At the ML-r²SCAN level, Ho2Te3 (C2/m) shows an energy of formation of -1.64 eV/atom.
At the ML-r2SCAN+rVV10 level, glassy SiSrON (30.5 at.% Si, 8.6 at.% Sr, 43.2 at.% O and 17.6 at.% N) (remark: a learned potential made the glass) shows a density of 3.07 g/cm³.
According to ML-r2SCAN+U, KNaGdTaO5 (P4/nmm) has a hole mass of 1.94 m_e.
At the ML model of the study of adsorption in HSE06 (starting from r2SCAN's structures) level, the (100) surface of Be5Se4O (I-4m2) shows an adsorption energy of Cl by HSE06 of 0.31 eV.